Machine-learning estimates, not calculations

{"formula": "3C-SiC", "sg": "F-43m", "case": "B on C's site next to interstitial F", "xc": "estimated hybrid DFT (HSE06)", "remark": "shallow levels aren't counted", "(-1/-2) level relative to the valence band maximum [eV]": 1.97}
{"formula": "ferroelectric orthorhombic HfO2", "case": "indium substituting for hafnium adjacent to a manganese interstitial (In_Hf–Mn_i)", "xc": "surrogate hybrid DFT (HSE06)", "remark": "shallow levels aren't counted", "(+3/+2) level relative to the valence band maximum [eV]": 1.73}
{"formula": "ZB InP", "case": "titanium substituting for indium adjacent to a lithium interstitial (Ti_In–Li_i)", "xc": "ML-hybrid DFT (HSE06)", "remark": "shallow levels aren't counted", "(+2/+1) level relative to the valence band maximum [eV]": 0.67}
{"formula": "monoclinic ZrO2", "case": "niobium substituting for zirconium adjacent to sulfur substituting for oxygen (NbZr–SO)", "xc": "ML-predicted hybrid DFT (HSE06)", "remark": "shallow levels aren't counted", "(0/-1) level relative to the valence band maximum [eV]": 4.28}
{"formula": "cubic diamond (C)", "case": "oxygen on a lattice site adjacent to palladium on a lattice site (OC–PdC)", "xc": "ML-hybrid DFT (HSE06)", "remark": "shallow levels aren't counted", "(-1/-2) level relative to the valence band maximum [eV]": 4.27}
{"formula": "monoclinic ordered Hf0.5Zr0.5O2", "sg": "Pc", "case": "aluminum substituting for zirconium adjacent to silicon substituting for zirconium (AlZr–SiZr), alloy with ordered site occupancy", "xc": "ML-hybrid DFT (HSE06)", "remark": "shallow levels aren't counted", "(+1/0) level relative to the valence band maximum [eV]": 0.89}
{"formula": "cubic MgO", "sg": "Fm-3m", "case": "zinc substituting for magnesium adjacent to an iron interstitial (Zn_Mg–Fe_i)", "xc": "ML-predicted hybrid DFT (HSE06)", "remark": "shallow levels aren't counted", "(+1/0) level relative to the valence band maximum [eV]": 4.76}
{"formula": "α-quartz SiO2", "sg": "P3221", "case": "vacancy of Si next to interstitial Na", "xc": "surrogate hybrid DFT (HSE06)", "remark": "shallow levels aren't counted", "(0/-1) level relative to the valence band maximum [eV]": 2.73}